Output of a DFT surrogate for possibly hypothetical materials.

Q: What does ML-DFT-r2SCAN give for a (0 1 0)-oriented surface of MoGa4S9 (Cc, No. 9)?
A: The ionization potential is 5.98 eV.

Q: What does ML-r²SCAN+rVV10 with HSE06 band edges give for CuPd(110) on top of LiTaO3(10−10)?
A: The electron barrier is 1.85 eV.

Task: estimate the ML-r²SCAN with HSE06 band edges result for V on Al's site in SrAl2O4 (P21) (remark: further charges may be stable).
Answer: transition level above valence band (0/-1) 5.49 eV

Q: What does ML-r²SCAN+rVV10 with HSE06 band edges give for Cu2HgSiTe4(110) (I-42m) with a ZnIn2Se4(100) (I-4) overlayer?
A: The valence offset (film less substrate) is -1.07 eV.

Task: estimate the ML-DFT-r2SCAN result for a (1 0 1)-oriented surface of FeTaAs2 (P21/m, No. 11).
Answer: surface energy 1.11 J/m²

Q: What does ML-DFT-r2SCAN give for a crystalline Ta3Nb/a-Al2O3 gate stack (remark: a learned potential made the glass)?
A: The unrelaxed work of separation is 3.23 J/m².

Q: What does ML-r²SCAN+rVV10 give for a (11-22)-oriented surface of Al5Ba (P6/mmm, No. 191)?
A: The surface energy is 0.94 J/m².

Task: estimate the ML-HSE06+D3 result for TiPo15O32 (Cm, No. 8).
Answer: formation energy -1.11 eV per atom